Rough figures, taken from calculations and perturbed at random

[approximate r2SCAN] Al2O3 (space group C2/m), La interstitial [+3], θ-phase: migration barrier (along [0 1 0]) = 1.45 eV